A fitted model's guesses for real and hypothetical materials (not calculations):

The (001) surface of Zr-Ru compound Zr2Ru3 (P42/nmc) was studied in ML-DFT (r2SCAN), where its work function equals 3.7 eV.

Within ML-DFT (r2SCAN), the (201) surface of HoWRh4 (Pbam) is found to have a work function of 4.3 eV.

The (011) surface of Ba-Pd-Ga compound Ba4PdGa3 (Pmm2) was studied in ML-DFT (r2SCAN), where its work function equals 2.1 eV.

Within ML-DFT (r2SCAN), the (010) surface of Mn-Ir-Bi compound MnIrBi4 (P21212) is found to have a work function of 4.3 eV.

Within ML-DFT (r2SCAN), the (111) surface of HfNi12Au3 (P4/mmm) is found to have a work function of 4.6 eV.

The (101) surface of Sr-Cu-Bi compound SrCuBi2 (P4/nmm) was studied in ML-r²SCAN+rVV10, where its work function equals 4.3 eV.

The (130) surface of PdGe (Pnma) was studied in ML-DFT (r2SCAN), where its work function equals 4.7 eV.

Within ML-DFT (r2SCAN), the (110) surface of neptunium ruthenium silicide NpRu2Si2 (I4/mmm) is found to have a work function of 4.0 eV.